Neural-network predictions for known or invented materials.

formula & space group & theory & plasmonic quality factor −ε_1/ε_2 at 633 nm \\
\hline
Ca₂Mn₁₅U₂ & R3̄m & ML-r2SCAN meta-GGA & 0.09 \\
CeRu₄B₄ & I4₁/acd & ML-r2SCAN meta-GGA & 0.01 \\
YbCd2 & P63/mmc & ML-r2SCAN meta-GGA & 1.00 \\
PrNi₂Si₂ & I4/mmm & ML-r2SCAN meta-GGA & 0.04 \\
YBaGe & I4₁md & ML-r2SCAN meta-GGA & 0.01 \\
NiRhBi₃ & Pm & ML-r2SCAN meta-GGA & 0.17 \\
Mg2Ir12Si7 & P-6 & ML-r2SCAN meta-GGA & 0.00 \\
SrAlSn₂ & P2₁/m & ML-r2SCAN meta-GGA & 0.00 \\
NbCu₅Pt₆ & Immm & ML-r2SCAN meta-GGA & 0.10 \\
TiGePtAuO2 & P4/mmm & ML-r2SCAN meta-GGA & 0.08 \\
La₅Zn₂Ga₅ & Fmmm & ML-r2SCAN meta-GGA & 0.06 \\
RhTi₂Te₂ & I4/mmm & ML-r2SCAN meta-GGA & 0.03 \\
MnPt5Cu4 & Pmma & ML-r2SCAN meta-GGA & 0.42 \\
Zr2Ti8Ag6PtAu2 & P-4m2 & ML-r2SCAN meta-GGA & 0.23 \\
Mg2Au3Sb2 & C2/m & ML-r2SCAN meta-GGA & 0.10 \\
LaMg₄In & Pmma & ML-r2SCAN meta-GGA & 0.55 \\
VCu₄Ga₃ & R3̄m & ML-r2SCAN meta-GGA & 0.06 \\
Zr₃Nb₆In₂Cu₅ & Amm2 & ML-r2SCAN meta-GGA & 0.10 \\
Pd₄Zn₂GaAs & P4/mmm & ML-r2SCAN meta-GGA & 0.43 \\
Rh₃Ag & P2₁/m & ML-r2SCAN meta-GGA & 0.89 \\
Sr₂MnGa₂Sn₃Pd₄ & P4̄m2 & ML-r2SCAN meta-GGA & 0.68 \\
La₂Cu₄ZnAl₃ & P4̄m2 & ML-r2SCAN meta-GGA & 0.48 \\
Al₃Zn₂Cu₁₀Pd₅ & P3̄m1 & ML-r2SCAN meta-GGA & 1.34 \\
Ni3Se4 & R-3m & ML-r2SCAN+rVV10 & 0.46 \\
LaCo₅O₂ & P4bm & ML-r2SCAN meta-GGA & 0.07 \\
La4PdTe2S & P2/m & ML-r2SCAN+rVV10 & 0.02 \\
Cu₅Ag₆Ge & Cmmm & ML-r2SCAN meta-GGA & 1.69 \\
ordered Mg₀.₅Zn₁.₅Zr₂Sn & I4̄ & ML-r2SCAN meta-GGA & 0.01 \\
Sr4Ni2Zn & R-3m & ML-r2SCAN meta-GGA & 0.34 \\
In7SnAsPt2 & R-3m & ML-r2SCAN meta-GGA & 0.31 \\
PdP & P6₃/mmc & ML-r2SCAN meta-GGA & 0.77 \\
MoCrPd₆ & P4/mmm & ML-r2SCAN meta-GGA & 0.16 \\